| compound | space group | functional | largest harvesting figure [GPa] |
|---|---|---|---|
| GaPTe3O | P1 | ML-r²SCAN+rVV10 and r²SCAN | 1.48 |
| monoclinic SrNbGa3O8 | Cm, no. 8 | ML-r²SCAN | 7.94 |